Neural-network predictions for known or invented materials (not calculations):

Crystal, Space group, Functional, Result
triclinic AuScTe3, "P-1, triclinic", ML-r2SCAN+rVV10, plasma frequency 1.01 eV
In11S16, R-3m, ML-DFT-r2SCAN, plasma frequency 1.73 eV
hexagonal SrNiPd3Rh5Au, "P63/mmc, hexagonal", ML-DFT-r2SCAN, plasma frequency 3.88 eV
HfTa3Ti9Mn24Rh, Pm, ML-DFT-r2SCAN, plasma frequency 1.48 eV
tetragonal AuPtSb2, "P4/nmm, tetragonal", ML-r2SCAN+rVV10, plasma frequency 6.15 eV
Ca5RhAu4, P4/mmm, ML-DFT-r2SCAN, plasma frequency 5.41 eV
Ca6Zr5Sb, Immm, ML-DFT-r2SCAN, plasma frequency 1.76 eV
monoclinic Ta6Sb5Mo8W5, "C2/m, monoclinic", ML-DFT-r2SCAN, plasma frequency 3.00 eV
Pt5Cu2Ge, Pbam, ML-DFT-r2SCAN, plasma frequency 3.70 eV
orthorhombic La8AgAl2, "Immm, orthorhombic", ML-DFT-r2SCAN, plasma frequency 2.44 eV
Ir3Sn2Ge, P-62m, ML-DFT-r2SCAN, plasma frequency 5.42 eV
V2MoB6, P3m1, ML-DFT-r2SCAN, plasma frequency 5.39 eV
ThFeSi, I41md, ML-DFT-r2SCAN, plasma frequency 1.85 eV
monoclinic MnTi4S8, "C2/m, monoclinic", ML-DFT-r2SCAN, plasma frequency 2.06 eV
monoclinic Ge2Zn8Sn, "C2/m, monoclinic", ML-DFT-r2SCAN, plasma frequency 6.23 eV
ZrTa2MnNiPt3, R-3m, ML-DFT-r2SCAN, plasma frequency 2.81 eV
orthorhombic SrY2Se3, "Immm, orthorhombic", ML-r2SCAN+rVV10, plasma frequency 4.57 eV
cubic ScZrNiRu, "F-43m, cubic", ML-DFT-r2SCAN, plasma frequency 5.01 eV
Mg2Pd5Sb, Pbam, ML-DFT-r2SCAN, plasma frequency 3.73 eV
triclinic Hg2MoPt8Rh16Au, "P-1, triclinic", ML-DFT-r2SCAN, plasma frequency 3.51 eV
Hf9Zr6Si15Ni10, P-62m, ML-DFT-r2SCAN, plasma frequency 2.02 eV
YGe2Al2, I4/mmm, ML-DFT-r2SCAN, plasma energy in r2SCAN 5.30 eV
InY, P4/nmm, ML-DFT-r2SCAN, plasma frequency 3.79 eV
cubic ScCu2AgGa2, "F-43m, cubic", ML-DFT-r2SCAN, plasma frequency 5.50 eV